ML estimates for real and hypothetical materials:

ML-r²SCAN+SOC run on C20H13Br2O [P-1] finished: electronic band gap at the r2SCAN+SOC level = 1.1 eV
ML-r²SCAN+SOC run on C16H8Al6O6Bi2 [P-1] finished: electronic band gap at the r2SCAN+SOC level = 2.5 eV